# Machine-learning estimates for real and hypothetical materials

At the ML-r2SCAN+rVV10 level, Ga2SiTe5 (P-1) shows a hole eff. mass of 0.7 m_0.
At the ML model of the study of a defect (r2SCAN, against HSE06's band edges) level, B on Si's site in SiC (P63mc) (remark: further charges may be stable) shows an E_f(defect) at E_F = (E_V + E_C)/2 for the most favorable chemical potentials of 1.5 eV.
According to an ML model of a learned potential, amorphous Y60Si27Ti13 oxide has a mass density (ρ) of 4.4 g/cm3.
At the ML-DFT-r2SCAN level, Bi2Ag7O2Br7Cl2 (Pnma) shows a modulus of rigidity of 9 GPa.
According to ML-DFT-HSE06, a substitutional Fe impurity at the Mg site (Fe_Mg) in magnesium orthogermanate (Imma) (remark: further charges may be stable) has a donor level (+/0) above E_v of 3.2 eV.
According to ML-r2SCAN+rVV10, melt-quenched amorphous C60Si30N10 (density 3.019 g/cm³) (remark: a learned potential made the glass) has an elastic modulus (E) of 322 GPa.
At the ML-r2SCAN+rVV10 level, an ErAs(100) [Fm-3m]/KBr(100) [Fm-3m] stack (remark: this method failed a lab check) shows a work of separation of 0.4 J/m2.
At the ML-DFT-HSE06 level, O vacancy in Au2O(SeO3)2 (Pba2) (remark: further charges may be stable) shows an acceptor ionization energy (0/−) of 2.3 eV.
At the ML-r2SCAN+rVV10 with HSE06 band edges level, the interface between Pt(111) and La2SiO5(100) shows a barrier height Φ_Bn of 3.7 eV.
At the ML-DFT-r2SCAN level, Sr2SiO3 (P63/m) shows an estimated band gap of 1.4 eV.
According to ML-r2SCAN+rVV10, a CuAl2(110) [I4/mcm]/LiF(100) [Fm-3m] stack (remark: this method failed a lab check) has a work of separation of 0.3 J/m2.
According to ML-r2SCAN+rVV10, amorphous Ta52Ge26W22 oxide (remark: a learned potential made the glass) has an energy of formation ΔE_f of -2.5 eV per atom.
According to ML-HSE06 with spin–orbit coupling, the junction between GaAs and MgSe grown on ZnSe(110) (remark: this method failed a lab check) has a valence-band edge of GaAs above that of MgSe of 1.8 eV.
At the ML-r2SCAN+rVV10 level, the interface between Pd(001) and Li-terminated LiAlO2(101) (remark: this method failed a lab check) shows a work of separation of 0.9 J/m2.
At the ML-DFT-r2SCAN level, Li2InGaSe4 (I-42m) shows an estimated band gap of 2.1 eV.
At the ML-r2SCAN on a learned potential's paths level, Ca hopping between interstitial positions in CaMg5S6 (C2/m) (ion charge: 2, path: the easiest) shows a migration barrier of 1.0 eV.
According to ML-r2SCAN+rVV10, melt-quenched amorphous Si0.54La0.25Zr0.21O1.037N0.559 (remark: a learned potential made the glass) has a mass density (ρ) of 4.4 g/cm3.
At the ML-r2SCAN+rVV10 level, a HfW2(100) [Fd-3m]/AlAs(110) [F-43m] stack (remark: this method failed a lab check) shows a work of separation of 3.1 J/m2.
At the ML-DD-RSH-CAM level, a substitutional Pd impurity at the S site (Pd_S) in NbS4 (C2/c) (remark: further charges may be stable) shows an acceptor ionization energy (0/−) of 1.0 eV.
According to ML-r2SCAN+rVV10, a 4H SiC(11-20)/PtS(112) [P42/mmc] stack, fit 2 (remark: this method failed a lab check) has a work of separation of 2.0 J/m2.
According to ML-HSE06 with spin–orbit coupling, the junction between ZnxMg1−xSe (x = 0.1875) and InAs1−xPx (x = 0.75) grown on GaSb(001) (remark: this method failed a lab check) has a valence-band edge of Zn0.1875Mg0.8125Se above that of InAs0.25P0.75 of -1.2 eV.
At the ML-r2SCAN+rVV10 level, amorphous Ag68As7Sb9S16 (remark: a learned potential made the glass) shows an energy of formation ΔE_f of 0.1 eV per atom.
At the ML-DFT-PBEsol level, Cd3InSe4 (I-42m) shows a modulus of rigidity of 9 GPa.
At the ML-r2SCAN+rVV10 level, HgBe7Te8 (C2) shows a hole eff. mass of 0.5 m_0.
According to ML-DFT-r2SCAN, the (001) surface of ZrSb2 (Cmcm) has a surface energy σ of 0.7 J/m2.
At the ML-DFT-r2SCAN level, Mn3CoGe2 (P-6m2) shows a plasma frequency of 3.6 eV.
According to ML-DFT-r2SCAN, SrPdSc2O6 (P21/c) has an optical dielectric constant of 5.5.
According to ML-r2SCAN+U, MnV3Zn4Ga8O24 (P63mc) has an estimated band gap of 0.9 eV.
At the ML-DFT-PBEsol level, ZnFe2Ag3Pd9 (P21/c) shows an estimated band gap of 0.0 eV.
At the ML-r2SCAN+rVV10 level, the Nb(110)/monolayer PtTe2 contact shows a work of adhesion W_adh for rigid separation of 2.0 J/m2.
At the ML-r2SCAN+rVV10 level, a NiSb2(010) [Pnnm]/ThOSe(001) [P4/nmm] stack, fit 2 (remark: this method failed a lab check) shows a work of separation of 0.3 J/m2.
According to ML-HSE06 with spin–orbit coupling, In0.3125Ga0.6875P/In0.1875Al0.25Ga0.5625As on InP(110) (remark: this method failed a lab check) has a conduction-band edge of In0.1875Al0.25Ga0.5625As above that of In0.3125Ga0.6875P of 0.0 eV.